Throughout this document, values are a machine-learned model's estimates of what the named functional would produce, not calculations or measurements. Some random noise has been added.

Method: ML-HSE; property: binding energy Eb for neutral defects (> 0 is attractive); structure: a complex of oxygen at a substitutional site and sulfur at a substitutional site in Si; value: 1.9 eV.
The interstitial detachment energy (cost of moving the added interstitial far from the cluster, all species neutral) obtained with ML-HSE for the Ru_i defect attached to a vacant site bordered by two B in substitutional positions in germanium is about 4.51 eV.
For the O_Ge-Sᵢ complex in zinc-blende Si₀.₅Ge₀.₅ (atomically ordered alloy), the pairing energy (positive means attraction) for neutral pair from neutral constituents expected from ML-HSE is 3.0 eV.
The binding energy Eb (neutral defects, positive if bound) obtained with ML-HSE for Cl on Si's site next to Sc on Si's site in diamond cubic Si (Fd-3m) is 3.0 eV.
The predicted pair binding energy (> 0 is attractive) for neutral defects for the Ni–Zn complex (Niᵢ–Zn(Si)) in diamond cubic silicon (Fd3̄m), using ML-HSE, is 1.50 eV.
Based on ML-HSE, the pairing energy (> 0 is attractive) for neutral pair from neutral constituents for a pair made of Nb in an interstitial position and a substitutional Bi atom (Nb_i–Bi_Si) in silicon-I is estimated at 0.7 eV.
Applied to the H-Al pair (H$_{\mathrm{Ge}}$–Al$_{\mathrm{i}}$) in germanium, ML-HSE gives the binding energy (positive if they attract) (between neutral defects) as 3.8 eV.
Evaluating the binding energy of the complex (positive if bound) for neutral pair from neutral constituents for substitutional bismuth adjacent to substitutional nickel in Ge with ML-HSE gives about 1.20 eV.
